Estimates from a network trained on simulations for real and hypothetical materials.

[ML-r2SCAN meta-GGA] a-(Ge0.82Ti0.18)O2 (remark: a learned potential made the glass): formation energy = -2.3 eV/atom
[ML-r2SCAN+rVV10 with HSE06 band edges] Ge(110)/Ba3V2O8(01-12) heterojunction: valence offset (film less substrate) = 4.3 eV
[ML-r2SCAN meta-GGA] iridium (Fm-3m), dilute solid solution of zinc: heat of solution from its element = -0.2 eV
[ML-r2SCAN meta-GGA] Hf8GeSi7 (P21): bulk modulus = 156 GPa
[ML-r2SCAN meta-GGA] Ga2AsSb(110)–Rh3Te2 interface: interface energy = 0.1 J/m²
[ML-r2SCAN+rVV10] ZnMnGa4S8 (P-4): shear modulus = 28 GPa
[ML-r2SCAN+rVV10 with HSE06 band edges] ordered Mg0.25Hg0.75Te (P-43m), native Te interstitial (remark: further charges may be stable): transition level above valence band (+1/0) = 0.4 eV
[ML-r2SCAN meta-GGA] In on amorphous Al2O3 with 2 O/nm² between them (remark: a learned potential made the glass): unrelaxed work of separation = 1.6 J/m²
[ML-r2SCAN meta-GGA] Na3LiS4 (P63/mmc): shear modulus = 17 GPa
[ML-r2SCAN meta-GGA] Ba2Ca(PO4)2 (C2/m), T/K = 300: isotopically pure lattice thermal conductivity = 1.6 W/(m K)
[ML-r2SCAN meta-GGA] Pu2NbTe3O (Pmm2): formation energy = -1.6 eV/atom
[ML-r2SCAN meta-GGA] AlPd3S4 (Pm-3n), neutral Pd monovacancy, μ_Pd at the Pd-rich limit: formation energy = 1.2 eV